## Ta₂V₁₁Tc₆Ir₃ (P4/mmm)
ML-OFR2 results
estimated band gap: 0.00 eV

## Y₃SnC₂Sb (P-6m2)
ML-r²SCAN results
estimated band gap: 0.00 eV